{"formula": "AlTa₃(VO₄)₆", "sg": "R3", "xc": "ML-r2SCAN", "ε∞": 4.15}
{"formula": "K₂CeO₃", "sg": "Pc", "xc": "ML-r2SCAN", "optical dielectric constant calculated with r2SCAN": 3.63}
{"formula": "RbNaCoSe2", "sg": "Ibam", "xc": "ML-r2SCAN+rVV10 and HSE06", "ε∞": 4.28}
{"formula": "SrMg₂Si₃O₉", "sg": "P1", "xc": "ML-HSE06, on the structure from r2SCAN", "electronic contribution to the relative permittivity at the HSE06 level": 2.61}
{"formula": "AgPbGaSe3", "sg": "C2221", "xc": "ML-r2SCAN", "optical dielectric constant calculated with r2SCAN": 9.7}
{"formula": "Si₂S₅", "sg": "P-1", "xc": "ML-r2SCAN and r2SCAN+rVV10", "ε∞": 4.41}
{"formula": "LiBa₄B₃N₆", "sg": "Im-3m", "xc": "ML-r2SCAN", "ε∞": 4.22}
{"formula": "BaNdAl₃O₇", "sg": "Cmm2", "xc": "ML-PBEsol+U", "ε∞": 3.29}
{"formula": "BaZn2S3", "sg": "P-3m1", "xc": "ML-r2SCAN and r2SCAN+rVV10", "ε∞": 5.84}
{"formula": "La₃TcP₅O₁₉", "sg": "I4₁/amd", "xc": "ML-r2SCAN", "optical dielectric constant calculated with r2SCAN": 3.08}
{"formula": "Rb₃AsTeSeO₂", "sg": "P2₁/c", "xc": "ML-r2SCAN", "optical dielectric constant calculated with r2SCAN": 3.12}
{"formula": "Na12Fe12Te7SeO48", "sg": "R-3", "xc": "ML-r2SCAN+rVV10 and HSE06", "ε∞": 3.69}